Estimates for ideal, clean interfaces

Calculations on a rhombohedral KPrO2(10-14)/rhombohedral RbSmO2(10-14) stack with ML-r2SCAN+rVV10 yield a separation work of 1.3 J/m².